Estimates from a network trained on simulations

Cu host with Re solute at T = 500 K by ML-r2SCAN → free energy of segregation to grain boundaries -0.26 eV
Rh host with Bi solute at T = 900 K by ML-r2SCAN → free energy of segregation to grain boundaries -0.91 eV
Co host with Bi solute at T = 500 K by ML-r2SCAN → free energy of segregation to grain boundaries -1.07 eV
Ti in Cu at 500 K by ML-r2SCAN → free energy of segregation to grain boundaries -0.45 eV
Al host with W solute at T = 550 K by ML-r2SCAN → free energy of segregation to grain boundaries -0.36 eV
Cu host with O solute at T = 500 K by ML-r2SCAN → free energy of segregation to grain boundaries -0.87 eV
Ta host with In solute at T = 850 K by ML-r2SCAN → free energy of segregation to grain boundaries -0.34 eV
Al host with Mg solute at T = 450 K by ML-r2SCAN → free energy of segregation to grain boundaries -0.34 eV
Co host with Y solute at T = 550 K by ML-r2SCAN → free energy of segregation to grain boundaries -1.52 eV
Ti host with Br solute at T = 600 K by ML-r2SCAN → free energy of segregation to grain boundaries -0.54 eV
Al host with Hg solute at T = 900 K by ML-r2SCAN → free energy of segregation to grain boundaries -0.42 eV
Ag host with Tl solute at T = 600 K by ML-r2SCAN → free energy of segregation to grain boundaries -0.24 eV
W host with Pd solute at T = 650 K by ML-r2SCAN → free energy of segregation to grain boundaries -1.50 eV
Al host with I solute at T = 650 K by ML-r2SCAN → free energy of segregation to grain boundaries -1.78 eV
Pd host with K solute at T = 500 K by ML-r2SCAN → free energy of segregation to grain boundaries -0.99 eV
Sn solute in hcp Co at 650 K by ML-r2SCAN → free energy of segregation to grain boundaries -0.56 eV
Ru host with Sn solute at T = 900 K by ML-r2SCAN → free energy of segregation to grain boundaries -0.68 eV
Pt host with Nb solute at T = 600 K by ML-r2SCAN → free energy of segregation to grain boundaries -0.07 eV
Pt host with Te solute at T = 600 K by ML-r2SCAN → free energy of segregation to grain boundaries -0.75 eV
W host with Ge solute at T = 850 K by ML-r2SCAN → free energy of segregation to grain boundaries -1.48 eV
Ti host with Pt solute at T = 700 K by ML-r2SCAN → free energy of segregation to grain boundaries -0.42 eV
Al host with Zr solute at T = 800 K by ML-r2SCAN → free energy of segregation to grain boundaries -0.43 eV
Tl in Ag at 750 K by ML-r2SCAN → free energy of segregation to grain boundaries -0.23 eV
Al host with Hg solute at T = 700 K by ML-r2SCAN → free energy of segregation to grain boundaries -0.42 eV
Ti host with K solute at T = 600 K by ML-r2SCAN → free energy of segregation to grain boundaries -0.52 eV
Cu host with Mn solute at T = 700 K by ML-r2SCAN → free energy of segregation to grain boundaries -0.23 eV
Mo host with Zr solute at T = 600 K by ML-r2SCAN → free energy of segregation to grain boundaries -0.62 eV
Cu host with Rh solute at T = 550 K by ML-r2SCAN → free energy of segregation to grain boundaries -0.13 eV
Rh in Ru at 550 K by ML-r2SCAN → free energy of segregation to grain boundaries -0.19 eV
Cu host with P solute at T = 700 K by ML-r2SCAN → free energy of segregation to grain boundaries -0.85 eV
Pt host with Tc solute at T = 600 K by ML-r2SCAN → free energy of segregation to grain boundaries 0.01 eV